Please note that all values here are machine-learned estimates of the indicated method's results, not actual calculations or measurements. Some random noise has been added.

The value we adopt for the ML-DFT-r2SCAN work of separation after relaxation of an interface holding 13.8 atoms/nm² of hydrogen between K (110) and WSi2 (001) (remark: not checked against measurements) is about 0.7 J/m2.
Next is a substitutional Cl impurity at the O site complexed with the Al interstitial in tetragonal GeO2, where ML-DFT-HSE06 puts the pair binding energy (isolated defects minus complex) for neutral pair from neutral constituents at -0.81 eV.
In ML-DFT-r2SCAN, the best-site segregation energy associated with the Pd_i defect at the interface between RhGa (relaxed from COD 1540930) and Si (111) (remark: an idealized interface) is -1.32 eV.
Within ML-DFT-r2SCAN, the work of adhesion (energy per area to part the interface into relaxed surfaces, leaving the impurity where the energy is lower) for the In (101)/NbB (010) interface with an amount of oxygen equivalent to 0.25 ML (remark: not checked against measurements) comes to 2.1 J/m2.
For Ti2N (101) coated with Ag (111), with sulfur at a coverage of 1/2 ML at the boundary (remark: this method has passed no lab check, and failed one on pairs that react), the ML-r²SCAN+rVV10 work of separation is about 0.8 J/m2.
The dopant segregation energy (positive if the dopant prefers the semiconductor interior to every interface site) obtained with ML-DFT-r2SCAN for the Nb_i defect at the Ni2Si (Co2Si type)/Ge (100) interface (remark: an idealized interface) is -2.6 eV.
Turning to one silicon atom in place of a host Ge atom at the interface of TiGe2 (C54) on Ge (111) (remark: an idealized interface), the ML-DFT-r2SCAN dopant segregation energy (best interface site relative to the semiconductor interior, negative if the interface is preferred) amounts to 0.0 eV.
For a substitutional nickel impurity adjacent to carbon in an interstitial position in diamond-cubic Ge (Fd-3m), we find the ML-DFT-HSE06 binding energy (positive if they attract) (between neutral defects) to be about 1.62 eV.
Note that the ML-DFT-HSE06 binding energy (positive if they attract) (between neutral defects) for Ca on the Sc site adjacent to Sb on the Sc site in C-type Sc2O3 is about 5.27 eV.
